Values estimated by a neural network for possibly hypothetical materials (not first-principles results):

CsCaBiTeO₆ in F-43m was studied in ML-r2SCAN, where its bulk elastic modulus equals 125 GPa.